Estimates from a network trained on simulations (not calculations)

ML-r2SCAN+rVV10 predicts that tetragonal CuAl2(110) on a cubic NdSe(100) substrate has a contact potential of 2.0 eV.

ML-r2SCAN+rVV10 gives hexagonal SrPd5(11-21) on a hexagonal TiB2(0001) substrate a contact potential of -0.3 eV.

ML-r2SCAN+rVV10 gives I4/mmm In(101) on P-3m1 Sc2C(0001), fit 2 a contact potential of -0.2 eV.

ML-r2SCAN+rVV10 predicts that Fm-3m NdSe(100) on C2/m NbSb2(10-1) has a contact potential of -2.3 eV.

ML-r2SCAN+rVV10 predicts that CsCl-type HoRh(111) on a face-centered cubic Au(111) substrate has a contact potential of -1.3 eV.

ML-r2SCAN+rVV10 predicts that P-6m2 MoP(10-11) on P21/m MoTe2(001) has a contact potential of -0.5 eV.

ML-r2SCAN+rVV10 predicts that tetragonal WSi2(110) on a tetragonal TaAs(103) substrate has a contact potential of -0.6 eV.

ML-r2SCAN+rVV10 predicts that cubic PtAl(111) on a cubic Cu3Au(100) substrate has a contact potential of 0.1 eV.

ML-r2SCAN+rVV10 predicts that hexagonal WC(10-11) on a tetragonal Mo2N(001) substrate has a contact potential of 0.5 eV.

ML-r2SCAN+rVV10 gives L12-ordered CuAu3(110) on a hexagonal LaZn5(10-10) substrate a contact potential of 1.0 eV.

ML-r2SCAN+rVV10 predicts that I41md NbP(001) on Fm-3m NdSb(100) has a contact potential of 0.2 eV.

ML-r2SCAN+rVV10 gives hexagonal MoP(10-11) on an orthorhombic RuB2(110) substrate, lattice match 3 a contact potential of -1.0 eV.